Estimates, from a fitted model

# ML-estimated band gap E_g [eV]; ML-estimated melting temperature [K]; ML-estimated high-frequency permittivity; ML-estimated Debye temperature θ_D [K]
RbAs3PbO9 is 3.77 1084 3.30 296
Hg3Au2(SCl4)2 is 2.89 507 4.30 119
CsPbBr2.67Cl0.33 is 2.40 800 4.03 123
Li0.2Mg0.08Cd0.92B2 is 1.41 1509 9.0 534
Ba0.94La0.06SnO3 is 3.63 2081 4.18 504
Zn0.94Cd0.06Te is 2.22 1435 7.2 220
Tl8SiSe6 is 1.07 758 9.8 106
SrCu2CdS4 is 1.62 1169 6.7 269
Rb2.85K0.15CuTeS9 is 1.93 729 4.66 195
Pb0.9Sr0.1Se is 0.43 1317 20.0 174
Cs2TaMg2TlSe6 is 2.06 1166 4.91 139
Cs3Bi1.75Sb0.25Br9 is 2.54 962 4.21 122
TaHgN2 is 1.31 1518 10.0 243
Ag2GaAlTe3.6S0.4 is 1.77 1050 7.7 188
Sc3TlSiO7 is 4.53 1843 3.94 489
La1.8Y0.2O3 is 5.38 2356 3.92 370